Surrogate-model predictions

## beta-Si3N4 (P63/m), In atom occupying a Si site paired with P substituting for N
ML-estimated HSE06 results
remark: shallow levels aren't counted
transition level above valence band (-1/-3): 5.64 eV

## m-HfO2, Ca on Hf's site next to Li on Hf's site
ML-HSE06 results
remark: shallow levels aren't counted
-2/-3 ionization level above the VBM: 1.68 eV

## antiferrodistortive SrTiO3, Hf atom occupying a Sr site next to interstitial C
surrogate HSE06 results
remark: shallow levels aren't counted
+6/+4 thermodynamic level (from VBM): 1.96 eV

## α-Al2O3, vacancy of Al next to interstitial Mn
estimated HSE06 results
remark: shallow levels aren't counted
-1/-2 thermodynamic level (from VBM): 4.9 eV

## alpha-quartz GeO2, one Li atom in place of a host Ge atom adjacent to Mo substituting for Ge
ML-predicted HSE06 results
remark: shallow levels aren't counted
+2/+1 charge-state transition energy above the VBM: 0.51 eV

## monoclinic ZrO2, Ta_Zr substitutional defect and one Ba atom in place of a host Zr atom on neighbouring sites
surrogate HSE06 results
remark: shallow levels aren't counted
+2/+1 charge-state transition energy above the VBM: 0.54 eV

## cubic In2O3, missing In atom beside Si on the O site
ML-HSE06 results
remark: shallow levels aren't counted
transition level for +3/+2 relative to the VBM: 2.16 eV

## diamond cubic elemental silicon, vanadium at a substitutional site complexed with Te at a substitutional site
estimated HSE06 results
remark: shallow levels aren't counted
transition level above valence band (+1/0): 1.08 eV

## α-quartz SiO2, complex of iron on the silicon site and the oxygen vacancy
ML-estimated HSE06 results
remark: shallow levels aren't counted
location of ε(0/-1) above the valence band edge: 3.91 eV

## 4H-SiC, complex of As on the Si site and O at a Si site
ML-HSE06 results
remark: shallow levels aren't counted
E(+3/+2) − E_VBM: 0.1 eV

## zinc-blende GaAs, complex of an extra H atom between lattice sites and an extra Ni atom between lattice sites at nearest-neighbour separation
surrogate HSE06 results
remark: shallow levels aren't counted
location of ε(+1/-1) above the valence band edge: 0.82 eV

## zinc-blende InP (F-43m), extra Cr atom between lattice sites directly beside the As_In substitutional defect
ML-estimated HSE06 results
remark: shallow levels aren't counted
thermodynamic +1/0 level above the valence band: 1.06 eV